Surrogate-model predictions

monoclinic hafnium(IV) oxide (P21/c), beryllium–calcium defect pair (Be_Hf–Ca_Hf) by ML-HSE (remark: shallow levels aren't counted) → (-1/-2) charge transition level below the CBM 4.28 eV